Task: estimate the ML-r2SCAN+U result for MnSi3As2S6O5 (P2_1, #4).
Answer: bulk modulus 19.1 GPa

Q: What does ML-DFT-r2SCAN give for cadmium titanium oxide (CdTiO3) (R3c, #161) (temperature: 300)?
A: The mean lattice thermal conductivity with one isotope of each element at 300 K by the Boltzmann equation in r2SCAN is 5.1 W/(m K).